Machine-learning estimates (not simulated directly)

Calculations on the junction between In0.1875Al0.125Ga0.6875As and Hg0.25Zn0.1875Mg0.5625S, coherently strained to (001)-oriented GaAs with ML-HSE06 + spin-orbit coupling (remark: this method failed a lab check) yield a conduction-band edge of the second layer above that of the first layer of -0.2 eV. Calculations on Cu1 K1 Na4 O2 Se1 [P4/mmm, tetragonal] with ML-HSE06 yield a predicted band-gap energy of 2.9 eV. Calculations on the (001) surface of MnVCr7GaMo3 [C2/m] with ML-r2SCAN yield a WF of 4.4 eV. Calculations on As1 Si2 Sn2 [P-3m1, trigonal] with ML-r2SCAN, from the Fermi surface yield a mean free-carrier plasma frequency ω_pl of 4.1 eV. Calculations on amorphous Ta73N17Si10 oxide with ML-r2SCAN with HSE06's shift (remark: a learned potential made the glass; this method failed a lab check) yield a predicted Tauc gap of 4.4 eV. Calculations on a (010)-oriented C36 Cl32 Co3 Ni4 V9 surface [P1, triclinic] with ML-r2SCAN+rVV10 yield a WF of 5.5 eV. With ML-r2SCAN+rVV10, we obtain for strontium titanate (100) covered by palladium monotelluride (10-10) (remark: this method failed a lab check) a W_sep of 0.4 J/m^2. Calculations on a (111)-oriented Al1 P2 Ta5 surface [I4/mcm, tetragonal] with ML-r2SCAN+rVV10 yield a WF of 4.2 eV. Calculations on a holmium-on-zinc substitution (HoZn) in Ba1 O8 Se2 Zn1 [R-3, rhombohedral] with ML-DD-RSH-CAM (remark: further charges may be stable; 4f levels left out) yield a (+1/0) level relative to the valence band maximum of 5.8 eV. With ML-r2SCAN, we obtain for B6 Ca2 Ni3 [Cmmm, orthorhombic] a predicted band-gap energy of 0.0 eV. With ML-r2SCAN+U, we obtain for As1 Cs1 O8 S2 [C2/m, monoclinic] a shear modulus of 13 GPa. With ML-r2SCAN, we obtain for a (211)-oriented pyrochlore In2Si2O7 surface an ionization potential (IP) of 6.5 eV. With ML-r2SCAN, we obtain for Gd1 In1 Pd12 Rh2 Sc12 [P4mm, tetragonal] a formation enthalpy of -0.9 eV per atom. Calculations on Al2 Ge1 O5 [I41/amd, tetragonal] with ML-HSE06 yield a predicted band-gap energy of 5.8 eV. Calculations on a (10-2)-oriented O3 Yb2 surface [P21/m, monoclinic] (from the bulk band edges) with ML-r2SCAN yield an ionization potential (IP) of 5.2 eV. Calculations on a (001)-oriented Hf2 Pb2 S7 Sr1 surface [Cmc21, orthorhombic] (from the bulk band edges) with ML-r2SCAN+rVV10 yield an ionization potential (IP) of 5.2 eV. Calculations on a (152)-oriented Mn6 Nb1 Ti5 surface [Immm, orthorhombic] with an ML model of the study of adsorption in HSE06 (starting from r2SCAN's structures) yield a HSE06 adsorption energy of CO of -2.7 eV. Calculations on a-Ga89As11 (at.%) with ML-r2SCAN+rVV10 (remark: a learned potential made the glass) yield a per-atom formation energy of 0.1 eV per atom. With ML-r2SCAN, we obtain for a largely disordered Pt3La gate electrode on a-ZrO2, with 4.5 interfacial O atoms per nm² (remark: a learned potential made the glass; this method failed a lab check) an effective work function of 4.7 eV. Calculations on a-Fe65Mo8B27 (at.%) with ML-r2SCAN (remark: a learned potential made the glass) yield a density of 7.5 g/cm^3. With ML-r2SCAN with HSE06's shift, we obtain for non-crystalline (SiO2)0.737(P2O5)0.117(CaO)0.145 (remark: a learned potential made the glass; this method failed a lab check) a predicted Tauc gap of 7.3 eV. With ML-HSE06 + spin-orbit coupling, we obtain for the junction between In0.5Al0.125Ga0.375As0.6875P0.3125 and aluminum phosphide, coherently strained to (001)-oriented InP (remark: this method failed a lab check) a conduction-band edge of the second layer above that of the first layer of 0.0 eV. With ML-HSE06, we obtain for Cu2MgGeSe4 [Fmm2] a predicted band-gap energy of 1.1 eV. With ML-r2SCAN, we obtain for N14 O2 Pa9 [P-3, trigonal] a direction-averaged coefficient of linear thermal expansion (CLTE) at room temperature of 8 10⁻⁶/K.